Throughout this document, values are a machine-learned model's estimates of what the named functional would produce, not calculations or measurements. Some random noise has been added.

Applied to the H_i defect at the interface of Ge(110) with an overlayer of HfSi (remark: an idealized interface), ML-r2SCAN meta-GGA gives the segregation energy as -1.7 eV.
For Sn(100) on corundum-type Al2O3(0001) with H at an areal density of 7.7 nm^-2 trapped beneath the film (remark: not checked against measurements), the work of separation (relaxed separated slabs minus the joined interface, per unit area, with the impurity on its preferred side) expected from ML-r2SCAN meta-GGA is 0.16 J/m2.
Next is P occupying one Ge site at the Ge(110) face beneath a layer of Mo (bcc) (remark: an idealized interface), where ML-r2SCAN meta-GGA puts the best-site segregation energy at about -1.54 eV.
Question: For the S interstitial at the interface of SiGe(100) with an overlayer of HfMo2 (remark: an idealized interface), what is the dopant segregation energy (best interface site relative to the semiconductor interior, negative if the interface is preferred) in ML-r2SCAN meta-GGA? Answer: -3.7 eV.
This section concerns the silver-titanium pair (Ag_Hf–Ti_i) in o-hafnium oxide (Pca21), whose pairing energy for neutral pair from neutral constituents (energy cost of separating the pair) in ML-HSE06 hybrid DFT is 7.49 eV.
Note that the ML-r2SCAN meta-GGA interface segregation energy (referenced to the dopant inside the semiconductor, negative if the best interface site attracts it) for an extra F atom between lattice sites at the interface between Ta and Si(100) (remark: an idealized interface) is -1.6 eV.
For Ba on Ga's site next to O on N's site in wurtzite GaN (P63mc), the ML-HSE06 hybrid DFT pair binding energy (positive if bound) for neutral defects is 3.9 eV.
Note that the ML-HSE06 hybrid DFT binding energy (positive if they attract) (between neutral defects) for the gold–vacancy complex (Au_La–V_O) in hexagonal lanthanum oxide is 5.2 eV.
The binding energy of the complex (neutral defects, isolated defects minus complex) that ML-HSE06 hybrid DFT assigns to the Ni(Hf)-Ga(Hf) associate in zircon-type hafnium(IV) silicate is 0.6 eV.
Using ML-HSE06 hybrid DFT, we find that the complex binding energy for neutral defects (isolated defects minus complex) for a nearest-neighbor B_{Si}–Zn_{Si} pair in diamond cubic Si is 0.5 eV.
ML-r2SCAN+rVV10 predicts the relaxed film-substrate work of separation for the interface between Cu(001) and YOF(0001) containing S at an areal density of 10.7 nm^-2 (remark: this method failed a lab check: a work of adhesion's change between two substrates) to be 0.53 J/m2.
Applied to the zinc–tellurium complex (Zn_Ga–Te_As) in zinc-blende gallium arsenide (F-43m), ML-HSE06 hybrid DFT gives the pair binding energy (positive means attraction) for neutral pair from neutral constituents as about 1.6 eV.
The ML-HSE06 hybrid DFT data give the vacancy-dopant cluster binding energy (amount by which the neutral cluster lies below all its isolated neutral parts) for the SeB3V complex in diamond-cubic Ge as about 2.7 eV.
According to ML-HSE06 hybrid DFT, the binding energy of the complex (positive means attraction) for neutral defects for W(i)-H(i) in alpha-Al2O3 equals 1.59 eV.
The ML-r2SCAN meta-GGA functional places the interfacial segregation energy for an interstitial Cu atom at the interface of VSi2 on Si(110) (remark: an idealized interface) at -1.65 eV.
This section concerns an extra W atom between lattice sites sitting between the PtSi (MnP type) film and the SiGe(110) surface (remark: an idealized interface), whose segregation energy (best interface site versus semiconductor bulk, negative values favour pile-up) in ML-r2SCAN meta-GGA is -1.9 eV.
